Machine-learning estimates, not calculations

- cubic Laves phase YNi2(100) with a bcc Li(110) overlayer: ML-estimated r2SCAN+rVV10 work of separation (WoS) 1.8 J m⁻²